Throughout this document, values are a machine-learned model's estimates of what the named functional would produce, not calculations or measurements. Some random noise has been added.

For the work of separation (relaxed, with the impurity staying on whichever surface gives the lower energy) for ZnO (10-10) (wurtzite type) coated with Pt (001), with 7.2e14 atoms/cm² of C at the boundary (remark: this method failed a lab check: a work of adhesion's change between two substrates), the ML-predicted r2SCAN+rVV10 value is about 1.8 J/m².
In ML-predicted r2SCAN+rVV10, the relaxed adhesion energy (work per area to split the interface, minimized over which surface keeps the impurity) associated with Ta2C (01-11) (anti-CdI2 type) coated with CuAu (101), with N at 1.9 atoms per nm² at the boundary (remark: this method has passed no lab check, and failed one on pairs that react) is about 2.74 J/m².
Modelling a film of Sb (0001) on RuB2 (110) (ruthenium diboride type) with 1.88 ML of C at the interface (remark: this method has passed no lab check, and failed one on pairs that react) with ML-predicted r2SCAN+rVV10, one finds that the relaxed separation work is about 0.2 J/m².
With exchange and correlation described by ML-predicted DFT-r2SCAN, the separation energy per unit area (after relaxation, impurity kept on the side that minimizes the energy) for Al3Sc (111) in contact with IrO2 (100) (rutile type) across an interface containing F at an areal density of 10.6 nm^-2 (remark: not checked against measurements) is 4.5 J/m².
Going by ML-predicted DFT-r2SCAN, the separation energy per unit area (after relaxation, impurity kept on the side that minimizes the energy) for the Pt (111)/AlF3 (01-12) (rhombohedral trifluoride type) stack with 12.5 Ti atoms per square nanometre between the layers (remark: not checked against measurements) should be 0.7 J/m².
Based on ML-predicted r2SCAN+rVV10, the work of separation (relaxed, with the impurity staying on whichever surface gives the lower energy) for a film of W (110) on V2C (111) (ζ-Fe2N type) with B impurities at 7.8e14 cm⁻² at the interface (remark: this method has passed no lab check, and failed one on pairs that react) is estimated at about 5.7 J/m².
The ML-predicted r2SCAN+rVV10 data give the interfacial work of separation (both surfaces relaxed, impurity retained by the one that binds it more strongly) for In (101) on Mo2C (111) (ζ-Fe2N type) with N at a coverage of 0.90 ML where the two meet (remark: this method has passed no lab check, and failed one on pairs that react) as about 1.6 J/m².
If ML-predicted r2SCAN+rVV10 is used for Ag (001) on WSi2 (001) (molybdenum disilicide type) with 0.18 ML of N trapped beneath the film (remark: this method has passed no lab check, and failed one on pairs that react), the resulting interfacial work of separation is 2.33 J/m².
Entry for Cu (111) on VB (101) (CrB type) with 8.9 atoms of S per square nanometre trapped beneath the film (remark: this method has passed no lab check, and failed one on pairs that react): ML-predicted r2SCAN+rVV10 work of separation (relaxed, with the impurity staying on whichever surface gives the lower energy) = about 1.17 J/m².
When an overlayer of In (101) on MoSi-terminated Mo3Si (001) (A15 type) with Cr at an areal density of 13.5 nm^-2 at the buried interface (remark: this method has passed no lab check, and failed one on pairs that react) is treated with ML-predicted r2SCAN+rVV10, the interfacial work of separation (both surfaces relaxed, impurity retained by the one that binds it more strongly) is 3.5 J/m².
For NiAl (110)/Al-terminated Ti2AlC (0001) (211 MAX type) with Cl at 9.0 atoms per nm² between film and substrate (remark: this method has passed no lab check, and failed one on pairs that react), the work of adhesion (energy per area to part the interface into relaxed surfaces, leaving the impurity where the energy is lower) at the ML-predicted r2SCAN+rVV10 level of theory is 0.3 J/m².
For a system consisting of TiAl (101) on HfO2 (210) (polar orthorhombic hafnia structure) with 1/4 ML of Si trapped beneath the film (remark: not checked against measurements), the ML-predicted DFT-r2SCAN relaxed separation work (lower of the values for leaving the impurity on the film or on the substrate) is 0.99 J/m².
For a system consisting of the CuPd (110)/SiO2 (111) (α-cristobalite structure) interface after the addition of F at a dose of 1.2e15 cm^-2 (remark: not checked against measurements), the ML-predicted DFT-r2SCAN relaxed separation work is 0.66 J/m².
